a-Si$_{0.5}$Ca$_{0.41}$Y$_{0.09}$O$_{0.66}$N$_{0.59}$; ML-DFT-r2SCAN (remark: a learned potential made the glass); static relative permittivity: 12
a-Si$_{0.92}$Ba$_{0.08}$O$_{1.7}$N$_{0.15}$; ML-DFT-r2SCAN (remark: a learned potential made the glass); static relative permittivity: 5.2
a-SnO$_2$–Nb$_2$O$_5$–ZnO (70.9 mol% SnO$_2$, 14.3 mol% Nb$_2$O$_5$, 14.9 mol% ZnO); ML-DFT-r2SCAN (remark: a learned potential made the glass); static relative permittivity: 16
a-Al$_2$O$_3$–SiO$_2$–MgO–P$_2$O$_5$ (28 mol% Al$_2$O$_3$, 34.7 mol% SiO$_2$, 32 mol% MgO, 5.3 mol% P$_2$O$_5$); ML-DFT-r2SCAN (remark: a learned potential made the glass); static relative permittivity: 6.9
a-In$_2$O$_3$–SnO$_2$–TiO$_2$ (37.9 mol% In$_2$O$_3$, 40 mol% SnO$_2$, 22.1 mol% TiO$_2$); ML-DFT-r2SCAN (remark: a learned potential made the glass); static relative permittivity: 17
a-SnO$_2$–In$_2$O$_3$–Al$_2$O$_3$–ZnO (74.6 mol% SnO$_2$, 12.4 mol% In$_2$O$_3$, 5.9 mol% Al$_2$O$_3$, 7.1 mol% ZnO); ML-DFT-r2SCAN (remark: a learned potential made the glass); static relative permittivity: 15
a-B$_{0.54}$Al$_{0.46}$O$_{0.46}$N$_{0.69}$; ML-DFT-r2SCAN (remark: a learned potential made the glass); static relative permittivity: 8
amorphous Si83B17 oxynitride with 20% N; ML-DFT-r2SCAN (remark: a learned potential made the glass); static relative permittivity: 4.4
amorphous Zn54N27Sn19 oxide; ML-DFT-r2SCAN (remark: a learned potential made the glass); static relative permittivity: 13
a-ZrO$_2$–PbO–HfO$_2$ (45 mol% ZrO$_2$, 28 mol% PbO, 27 mol% HfO$_2$); ML-DFT-r2SCAN (remark: a learned potential made the glass); static relative permittivity: 22
a-Si$_{0.84}$Zr$_{0.16}$O$_{0.69}$N$_{0.88}$; ML-DFT-r2SCAN (remark: a learned potential made the glass); static relative permittivity: 9
amorphous Zr53Mo22Ta16Si9 oxide; ML-DFT-r2SCAN (remark: a learned potential made the glass); static relative permittivity: 18
a-HfO$_2$-GeO$_2$ (molar ratio 58:42); ML-DFT-r2SCAN (remark: a learned potential made the glass); static relative permittivity: 13
a-GeO$_2$-ZrO$_2$ (molar ratio 89:11); ML-DFT-r2SCAN (remark: a learned potential made the glass); static relative permittivity: 6.7
a-SiO$_2$–Al$_2$O$_3$–Na$_2$O (90.7 mol% SiO$_2$, 7.1 mol% Al$_2$O$_3$, 2.2 mol% Na$_2$O); ML-DFT-r2SCAN (remark: a learned potential made the glass); static relative permittivity: 4.3
amorphous Cr54B21Ti14Zr11 oxide; ML-DFT-r2SCAN (remark: a learned potential made the glass); static relative permittivity: 12
amorphous Si49Al34Zr10Y7 oxynitride with 33% N; ML-DFT-r2SCAN (remark: a learned potential made the glass); static relative permittivity: 10
a-ZnO–ZrO$_2$ (61 mol% ZnO, 39 mol% ZrO$_2$); ML-DFT-r2SCAN (remark: a learned potential made the glass); static relative permittivity: 18
amorphous Hf45Si34Ta21 oxynitride with 13% N; ML-DFT-r2SCAN (remark: a learned potential made the glass); static relative permittivity: 13
a-Al$_2$O$_3$–SrO (68.1 mol% Al$_2$O$_3$, 31.9 mol% SrO); ML-DFT-r2SCAN (remark: a learned potential made the glass); static relative permittivity: 9
amorphous Hf67Y26Si7 oxynitride with 55% N; ML-DFT-r2SCAN (remark: a learned potential made the glass); static relative permittivity: 23
a-Ge$_8$As$_{33}$Sb$_4$Se$_{55}$ (at.%); ML-DFT-r2SCAN (remark: a learned potential made the glass); static relative permittivity: 11
a-Si$_{17}$As$_9$Te$_{74}$ (at.%); ML-DFT-r2SCAN (remark: a learned potential made the glass); static relative permittivity: 19
amorphous La41Ga36Al23 oxide; ML-DFT-r2SCAN (remark: a learned potential made the glass); static relative permittivity: 16